Estimates, from a fitted model

Columns: ML-estimated Debye temperature [K]; ML-estimated highest phonon frequency [cm⁻¹]; ML-estimated volume per atom V₀ [Å³]; ML-estimated bulk modulus [GPa]; ML-estimated Young modulus [GPa]
CaMn1.2Mg0.8P2 379 360 19.82 58 100
K3Ni2Cl7 223 329 24.8 21.2 26
SmP2Ni2C 415 703 13.60 154 200
Ti2AgS 327 371 16.06 121 140
SrIn3Ga3Ni2P8 330 381 20.2 74 100
SmSiCRh2 339 694 14.99 169 220
Ag(WO4)2 278 995 13.73 60 76
La21Ni8Bi7C12 223 610 23.2 74 80
TmAl6I6 167 402 32.1 19.9 27
CeAl2Cu2 323 332 18.10 88 120
Bi2PdSr 175 148 27.6 58 59
LiSi3Mn 604 490 13.83 98 170
Eu5In4Bi5 145 143 31.3 38.0 49
BiSb2 168 132 32.2 38.7 51
V12In3C8 (space group P63/mcm) 582 708 11.53 197 290
RbMn2As2 (space group I4/mmm) 211 255 24.1 29.7 46